# ML estimates (not simulated directly)

GaRuO4 [I41md, no. 109] by ML-r2SCAN+U → gap to the next-higher conduction band in the same spin channel 0.1 eV
CsZnFeF6 [Imma, no. 74] by ML-r2SCAN+U → gap to the next-higher conduction band in the same spin channel 0.0 eV
B2Fe3W(PO4)6 [R3, no. 146] by ML-r2SCAN+U → gap to the next-higher conduction band in the same spin channel 0.0 eV
CuCo2Ga3(PO4)6 [R3] by ML-r2SCAN+U → gap to the next-higher conduction band in the same spin channel 0.0 eV
Ca2MnHfO6 [Fm-3m, no. 225] by ML-r2SCAN+U → gap to the next-higher conduction band in the same spin channel 0.1 eV
C22H12MnO8 [P-1, no. 2] by ML-r2SCAN+rVV10 → gap to the next-higher conduction band in the same spin channel 0.1 eV
BaMn(CO3)F [P-6c2, no. 188] by ML-r2SCAN+U → gap to the next-higher conduction band in the same spin channel 0.2 eV
SrNi10PbO18 [P1, no. 1] by ML-r2SCAN+rVV10 → gap to the next-higher conduction band in the same spin channel 0.1 eV
Na2IrTeO6 [R3, no. 146] by ML-DFT (r2SCAN) → gap to the next-higher conduction band in the same spin channel 1.5 eV
Ra2CoMoO6 [P21, no. 4] by ML-r2SCAN+U → gap to the next-higher conduction band in the same spin channel 0.1 eV
MnNbF6 [R-3, no. 148] by ML-r2SCAN+U → gap to the next-higher conduction band in the same spin channel 0.0 eV
C8H24Ge4CoN2S10 [I-4, no. 82] by ML-r2SCAN+rVV10 → gap to the next-higher conduction band in the same spin channel 0.1 eV
Ge2H6MnO6 [P21/c, no. 14] by ML-r2SCAN+U+rVV10 → gap to the next-higher conduction band in the same spin channel 0.7 eV
NiYTeO6 [P42nm, no. 102] by ML-DFT (r2SCAN) → gap to the next-higher conduction band in the same spin channel 0.0 eV
Sr2PdMoO6 [Fm-3m, no. 225] by ML-r2SCAN+U → gap to the next-higher conduction band in the same spin channel 0.0 eV
LaFeAg3BiF18 [C222, no. 21] by ML-DFT (r2SCAN) → gap to the next-higher conduction band in the same spin channel 0.0 eV